Machine-learning estimates, not calculations

## I4/mcm W5Si3(110) on Pbam Y4C5(010)
estimated r²SCAN+rVV10 results
ideal work of separation: 3.98 J/m2

## rhombohedral B₆As(011̄2)/monoclinic MnPS₃(001) stack
estimated r²SCAN+rVV10 results
ideal work of separation: 1.07 J/m2

## pyrochlore Bi₂Ru₂O₇(110)/cubic K₂SnCl₆(110) stack
estimated r²SCAN+rVV10 results
remark: this method failed a lab check: work of separation
ideal work of separation: 0.74 J/m2

## tetragonal CuInSe₂(103)/tetragonal AlInP₂(100) [zincblende (110)] stack
estimated r²SCAN+rVV10 results
ideal work of separation: 0.96 J/m2

## C15 MgCu₂(111)/hexagonal KSnAs(101̄0) stack
estimated r²SCAN+rVV10 results
remark: this method failed a lab check: work of separation
ideal work of separation: 1.34 J/m2

## bcc Mo(110)/tetragonal PbTiO₃(100) stack
estimated r²SCAN+rVV10 results
remark: this method failed a lab check: work of separation
ideal work of separation: 2.27 J/m2

## P63/mmc Mg(10-10) on P4/mmm CuAu(001)
estimated r²SCAN+rVV10 results
ideal work of separation: 2.65 J/m2

## orthorhombic Ca₂Si(001)/orthorhombic RuP₂(010) stack
estimated r²SCAN+rVV10 results
ideal work of separation: 1.74 J/m2

## tetragonal Bi₂O₂Se(112)/fluorite CaF₂(111) stack
estimated r²SCAN+rVV10 results
ideal work of separation: 0.37 J/m2

## Pm-3m SmRh(111) on P63/mmc Ti(10-10)
estimated r²SCAN+rVV10 results
ideal work of separation: 4.18 J/m2

## tetragonal Nb₅Se₄(110)/monoclinic Pt₃Si(111̄) stack
estimated r²SCAN+rVV10 results
ideal work of separation: 1.9 J/m2

## Cmcm CaAg(010) on P63/mmc Zn(10-10)
estimated r²SCAN+rVV10 results
ideal work of separation: 1.56 J/m2

## monoclinic BiSe₂(100)/hexagonal SrAs(101̄0) stack
estimated r²SCAN+rVV10 results
ideal work of separation: 1.22 J/m2

## I-4 Ni3P(110) on R3m KNO3(11-20)
estimated r²SCAN+rVV10 results
remark: this method failed a lab check: work of separation
ideal work of separation: 0.63 J/m2

## Fm-3m BaF2(111) on I41/amd BaCu2O2(100)
estimated r²SCAN+rVV10 results
ideal work of separation: 0.56 J/m2

## TiO₂(101) (P4₂/mnm)/rhombohedral MgCN₂(112̄0) stack
estimated r²SCAN+rVV10 results
ideal work of separation: 0.89 J/m2